Surrogate-model predictions

alpha-quartz silica (P3₂21), Na dopant on a Si site paired with a Ga dopant on a Si site / estimated hybrid DFT (HSE06) / binding energy (positive if they attract) (Fermi level at the conduction band's bottom): -2.19 eV
fluorite calcium fluoride, missing F atom paired with a C dopant on a F site / surrogate hybrid DFT (HSE06) (remark: shallow levels aren't counted) / transition level above valence band (+2/+1): 4.11 eV
zinc-blende boron nitride, interstitial B paired with a La dopant on a B site / ML-estimated hybrid DFT (HSE06) / binding energy (positive if they attract) (Fermi level at the valence band's top): 0.33 eV
wurtzite GaN (P63mc), Ti on Ga's site next to interstitial Li / surrogate hybrid DFT (HSE06) / binding energy (positive if they attract) (Ti_Ga(0) + Li_i(+1) → Ti_Ga–Li_i(+1)): 0.16 eV
monoclinic hafnium oxide (P2₁/c), N in an interstitial position paired with a Sn dopant on a Hf site / ML-hybrid DFT (HSE06) (remark: shallow levels aren't counted) / transition level above valence band (-1/-3): 3.67 eV
cubic indium phosphide (F4̄3m), Ta dopant on an In site paired with a C dopant on a P site / ML-predicted hybrid DFT (HSE06) (remark: shallow levels aren't counted) / transition level below conduction band (+1/0): 0.04 eV
cobalt disilicide (CoSi₂) (Fm3̄m), vacancy-mediated Ag diffusion on the Si sublattice, fluorite-type / ML-predicted DFT (r2SCAN) / migration barrier: 1.82 eV
wurtzite aluminum nitride, missing N atom paired with an As dopant on a N site / ML-estimated hybrid DFT (HSE06) / binding energy (positive if they attract) (As_N(0) + v_N(0) → As_N–v_N(0)): 0.94 eV
silicon carbide (SiC) (F4̄3m), vacancy-mediated Zn diffusion on the C sublattice, 3C, q = -4 / ML-predicted DFT (r2SCAN) / migration barrier: 4.61 eV
c-indium oxide, Sn dopant on an In site paired with a Li dopant on an In site / estimated hybrid DFT (HSE06) / binding energy (positive if they attract) (between neutral defects): 2.17 eV
ordered Hf₀.₅Zr₀.₅O₂ (Pc), Y dopant on a Hf site paired with a N dopant on an O site, an ordered alloy / surrogate hybrid DFT (HSE06) / binding energy (positive if they attract) (between neutral defects): 1.51 eV
sapphire (alumina), H in an interstitial position paired with an Y dopant on an Al site / ML-estimated hybrid DFT (HSE06) (remark: shallow levels aren't counted) / transition level below conduction band (+1/-1): 2.69 eV
C (Fd-3m), vacancy of C next to interstitial F / ML-estimated hybrid DFT (HSE06) (remark: shallow levels aren't counted) / transition level above valence band (+1/0): 0.82 eV
rutile titanium dioxide (P4₂/mnm), Zn dopant on a Ti site paired with an Y dopant on a Ti site / surrogate hybrid DFT (HSE06) / binding energy (positive if they attract) (Y_Ti(-1) + Zn_Ti(-2) → Y_Ti–Zn_Ti(-3)): -0.08 eV
beta-gallium oxide (C2/m), Fe dopant on a Ga site paired with a Br dopant on an O site / surrogate hybrid DFT (HSE06) / binding energy (positive if they attract) (between neutral defects): 1.15 eV
hexagonal lanthanum oxide, Na in an interstitial position paired with a N dopant on an O site / estimated hybrid DFT (HSE06) / binding energy (positive if they attract) (between neutral defects): 3.09 eV